ML-DFT (r2SCAN) predicts that amorphous Ge29Se64Ga7 (remark: a learned potential made the glass) has a total dielectric constant (electronic + ionic) of 9.2.
ML-DFT (r2SCAN) predicts that largely disordered CaSr on amorphous ZrO2 with 7 O/nm² between them (remark: a learned potential made the glass; this method failed a lab check) has an effective workfunction Φ<sub>eff</sub> of 3.47 eV.
ML-DFT (r2SCAN) predicts that the (100) surface of Ca2Ge5N8 in P21/m has an E<sub>vac</sub> − E<sub>VBM</sub> of 4.67 eV.
ML-r2SCAN+rVV10 gives non-crystalline Si<sub>0.161</sub>C<sub>0.403</sub>N<sub>0.435</sub>:H (38 at.% H, 1.605 g/cc) (remark: a learned potential made the glass) a formation energy of -0.36 eV/atom.
ML-r2SCAN and r2SCAN+rVV10 gives BaSeF in C2/m an ε(0) of 9.5.
ML-DFT (r2SCAN) predicts that monoclinic AcWO<sub>4</sub>Cl in P2<sub>1</sub>/c, No. 14 has a r2SCAN high-frequency relative permittivity of 3.55.
ML-r2SCAN+rVV10 gives the (010) surface plane of orthorhombic HfNi<sub>4</sub>As<sub>4</sub> (hafnium nickel arsenide) in Imm2, No. 44 a specific surface energy of 0.98 J/m2.
ML-r2SCAN+rVV10 predicts that the La<sub>2</sub>O<sub>2</sub>Se(01-11) [P-3m1]/Si<sub>2</sub>N<sub>2</sub>O(100) [Cmc2<sub>1</sub>] interface (remark: this method failed a lab check) has an interface separation energy of 2.24 J/m2.
ML-DFT (r2SCAN) gives amorphous Ge11Se68S21 (remark: a learned potential made the glass) a total dielectric constant (electronic + ionic) of 6.96.
ML-HSE06+SOC predicts that the In<sub>0.75</sub>Al<sub>0.25</sub>As<sub>0.1875</sub>P<sub>0.8125</sub>/GaAsP (43.75% P) heterojunction, pseudomorphic on GaAs(110) (remark: this method failed a lab check) has a conduction band offset of GaAs<sub>0.5625</sub>P<sub>0.4375</sub> with respect to In<sub>0.75</sub>Al<sub>0.25</sub>As<sub>0.1875</sub>P<sub>0.8125</sub> of 0.06 eV.
an ML model of the study of adsorption in HSE06+D4 (starting from r2SCAN's structures) predicts that the (100) surface plane of pyrochlore Gd<sub>2</sub>Pt<sub>2</sub>O<sub>7</sub> has a ΔE<sub>ads</sub>(H<sub>2</sub>O) at the HSE06-D4 level of -1.67 eV.
ML-r2SCAN+rVV10 gives the SrHfO<sub>3</sub>(001)/Pb(001) interface (remark: this method failed a lab check) a work of interfacial separation per unit area of 0.55 J/m2.
ML-r2SCAN+rVV10 with HSE06 band edges predicts that the Al(110)/monolayer α-In<sub>2</sub>Se<sub>3</sub> (tetrahedral In down) contact (remark: this method failed a lab check) has an n-type SBH of 0.15 eV.
ML-r2SCAN+rVV10 gives triclinic C<sub>11</sub>H<sub>8</sub>BrPSn<sub>3</sub> in P-1, No. 2 an estimated bandgap of 2.41 eV.
ML-r2SCAN+rVV10 with HSE06 band edges predicts that the CaO(110)/Re(0001) interface has an n-type SBH of 1.86 eV.
ML-DFT (r2SCAN) gives the (11-20) surface plane of hexagonal TiAl<sub>2</sub>B<sub>6</sub> (titanium aluminum boride) in P6/mmm, No. 191 a work function of 4.52 eV.
ML-r2SCAN+rVV10 predicts that rhombohedral SrAg<sub>2</sub>SnTe<sub>4</sub> (strontium silver tin telluride) in R3, No. 146 has an estimated bandgap of 0.45 eV.
ML-hybrid DFT (HSE06) gives the oxygen self-interstitial in cubic strontium yttrate in Fd-3m, No. 227 (remark: further charges may be stable) a (0/1+) donor level above the valence band of 0.57 eV.
ML-DFT (r2SCAN) predicts that the (310) surface of CaTa2O6 in Pbcn has an E<sub>vac</sub> − E<sub>VBM</sub> of 7.23 eV.
ML-hybrid DFT (HSE06) predicts that monoclinic GdPr<sub>3</sub>O<sub>6</sub> (gadolinium praseodymium oxide) in C2/c, No. 15 has an ε<sub>∞</sub> of 3.83.
ML-r2SCAN+rVV10 gives Cu3Au(111) on BaF2(111) (fluorite structure) (remark: this method failed a lab check) a work of interfacial separation per unit area of 0.48 J/m2.
ML-r2SCAN+rVV10 gives bilayer PbAs2Se4 (remark: this method failed a lab check) a separation work of 0.323 J/m2.
ML-r2SCAN+rVV10 predicts that non-crystalline IGTO (In:Sn:Ga = 60:23:17) (remark: a learned potential made the glass) has a formation energy of -1.81 eV/atom.
ML-HSE06 on a learned potential's paths gives v<sub>Ba</sub> migration in cubic Ba<sub>2</sub>NiUO<sub>6</sub> (barium nickel uranium oxide) in Fm-3m, No. 225 (ion charge: 3, path: the easiest) an E<sub>mig</sub> of 3.30 eV.
ML-DFT (r2SCAN) gives orthorhombic KGe<sub>3</sub>As<sub>3</sub> in Pnma, No. 62 an isotropic average of the lattice thermal conductivity tensor at 300 K without isotopic disorder (phonon Boltzmann equation, r2SCAN meta-GGA) of 2.38 W/(m·K).
an ML model of a dielectric-dependent hybrid+SOC predicts that the LaAl<sub>0.75</sub>In<sub>0.25</sub>O<sub>3</sub>/Ba<sub>0.5</sub>Sr<sub>0.5</sub>TiO<sub>3</sub> heterojunction, pseudomorphic on BaTiO<sub>3</sub>(001) (remark: this method failed a lab check) has a conduction band offset of Ba<sub>0.5</sub>Sr<sub>0.5</sub>TiO<sub>3</sub> with respect to LaAl<sub>0.75</sub>In<sub>0.25</sub>O<sub>3</sub> of -2.60 eV.
ML-DFT (r2SCAN) predicts that tetragonal Y-Pd-Al compound Y<sub>5</sub>Pd<sub>2</sub>Al in I4/mcm, No. 140 has a compression modulus of 64 GPa.
ML-DFT (r2SCAN) predicts that orthorhombic PtAu<sub>2</sub>MoO<sub>6</sub> (platinum gold molybdenum oxide) in Cmmm, No. 65 has a compression modulus of 156 GPa.
ML-DFT (r2SCAN) gives orthorhombic Ca<sub>3</sub>Al<sub>3</sub>SbPt<sub>2</sub>O<sub>14</sub> in Fmm2, No. 42 a G-modulus of 56 GPa.
ML-HSE06+SOC gives the GaAsSb (87.5% Sb)/Al<sub>0.5</sub>Ga<sub>0.5</sub>As<sub>0.4375</sub>Sb<sub>0.5625</sub> heterojunction, pseudomorphic on In<sub>0.625</sub>Ga<sub>0.375</sub>P(001) (remark: this method failed a lab check) a valence band offset of GaAs<sub>0.125</sub>Sb<sub>0.875</sub> with respect to Al<sub>0.5</sub>Ga<sub>0.5</sub>As<sub>0.4375</sub>Sb<sub>0.5625</sub> of 0.56 eV.
ML-r2SCAN+rVV10 gives the Cd(10-10)/monolayer PbI<sub>2</sub> contact an unrelaxed work of adhesion of 0.25 J/m2.
ML-DFT (r2SCAN) gives amorphous Si76La24 oxynitride with 35% N (remark: a learned potential made the glass) a formation energy of -2.41 eV/atom.